{"formula": "Ag3NiF8", "sg": "P1, triclinic", "xc": "ML-PBEsol+U", "largest thin-film piezoelectric coefficient e31,f [C m⁻²]": 0.18}
{"formula": "Ac4NS3Cl3", "sg": "P63mc", "xc": "ML-DFT (r2SCAN)", "largest thin-film piezoelectric coefficient e31,f [C m⁻²]": 0.25}
{"formula": "Na8Be3ZnSi4Se16", "sg": "I-4, tetragonal", "xc": "ML-DFT (r2SCAN)", "largest thin-film piezoelectric coefficient e31,f [C m⁻²]": 0.5}
{"formula": "KNiGdO6", "sg": "P312, trigonal", "xc": "ML-DFT (r2SCAN)", "largest thin-film piezoelectric coefficient e31,f [C m⁻²]": 0.4}
{"formula": "K2PtSe2", "sg": "Cmc21", "xc": "ML-DFT (r2SCAN)", "largest thin-film piezoelectric coefficient e31,f [C m⁻²]": 0.09}
{"formula": "Mg2SnAs2Se", "sg": "I-4m2, tetragonal", "xc": "ML-DFT (r2SCAN)", "largest thin-film piezoelectric coefficient e31,f [C m⁻²]": 0.10}
{"formula": "Sr2YBi3S8", "sg": "P1, triclinic", "xc": "ML-r²SCAN+rVV10 and r²SCAN", "largest thin-film piezoelectric coefficient e31,f [C m⁻²]": 0.9}
{"formula": "Mg2Ag2TeSeF2", "sg": "P4mm, tetragonal", "xc": "ML-DFT (r2SCAN)", "largest thin-film piezoelectric coefficient e31,f [C m⁻²]": 0.12}
{"formula": "SrSiPb6O9", "sg": "F-43m, cubic", "xc": "ML-DFT (r2SCAN)", "largest thin-film piezoelectric coefficient e31,f [C m⁻²]": 0.4}
{"formula": "Bi2TeO5", "sg": "P41", "xc": "ML-DFT (r2SCAN)", "largest thin-film piezoelectric coefficient e31,f [C m⁻²]": 0.6}
{"formula": "BeCdGe2As4", "sg": "I-4", "xc": "ML-DFT (r2SCAN)", "largest thin-film piezoelectric coefficient e31,f [C m⁻²]": 0.14}
{"formula": "C11H8FN3O", "sg": "Pc, monoclinic", "xc": "ML-r²SCAN+rVV10 and r²SCAN", "largest thin-film piezoelectric coefficient e31,f [C m⁻²]": 0.10}
{"formula": "ZnAl4Te7", "sg": "Pmn2_1, orthorhombic", "xc": "ML-r²SCAN+rVV10 and r²SCAN", "largest thin-film piezoelectric coefficient e31,f [C m⁻²]": 0.08}
{"formula": "Mg2BeSi2O7", "sg": "P-421m", "xc": "ML-DFT (r2SCAN)", "largest thin-film piezoelectric coefficient e31,f [C m⁻²]": 0.4}
{"formula": "AgNbTeO6", "sg": "Cc, monoclinic", "xc": "ML-r²SCAN and HSE06", "largest thin-film piezoelectric coefficient e31,f [C m⁻²]": 0.7}
{"formula": "MgTa3AlO10", "sg": "Pc", "xc": "ML-DFT (r2SCAN)", "largest thin-film piezoelectric coefficient e31,f [C m⁻²]": 1.4}
{"formula": "Mg2ZrF8", "sg": "I222, orthorhombic", "xc": "ML-r²SCAN and HSE06", "largest thin-film piezoelectric coefficient e31,f [C m⁻²]": 0.17}
{"formula": "Bi7Ta3S18", "sg": "P1", "xc": "ML-DFT (r2SCAN)", "largest thin-film piezoelectric coefficient e31,f [C m⁻²]": 0.9}
{"formula": "Sb3ScVS7", "sg": "P6_3, hexagonal", "xc": "ML-r²SCAN and HSE06", "largest thin-film piezoelectric coefficient e31,f [C m⁻²]": 0.5}
{"formula": "RbCd(NO2)3", "sg": "R3, rhombohedral", "xc": "ML-DFT (r2SCAN)", "largest thin-film piezoelectric coefficient e31,f [C m⁻²]": 0.20}
{"formula": "Hg3Ga2S6", "sg": "R3, rhombohedral", "xc": "ML-DFT (r2SCAN)", "largest thin-film piezoelectric coefficient e31,f [C m⁻²]": 0.5}
{"formula": "LuY15O24", "sg": "C2, monoclinic", "xc": "ML-DFT (r2SCAN)", "largest thin-film piezoelectric coefficient e31,f [C m⁻²]": 0.024}
{"formula": "Pr4NS3I3", "sg": "P6_3mc, hexagonal", "xc": "ML-DFT (r2SCAN)", "largest thin-film piezoelectric coefficient e31,f [C m⁻²]": 0.10}
{"formula": "MgZrIrAl", "sg": "F-43m, cubic", "xc": "ML-DFT (r2SCAN)", "largest thin-film piezoelectric coefficient e31,f [C m⁻²]": 0.8}